Compound & Space group & Functional & Cohesive energy including spin-orbit coupling [eV atom⁻¹] \\
\hline
Y2Pd3Zn2 & C2/m & ML-DFT-r2SCAN & 4.08 \\
Ca2MgIr3Te4 & P1 & ML-DFT-r2SCAN & 4.00 \\
La4ZnSb & C2/c & ML-DFT-r2SCAN & 3.76 \\
intermetallic Ba2Ru2Sn & Cmmm, No. 65 & ML-DFT-r2SCAN & 3.97 \\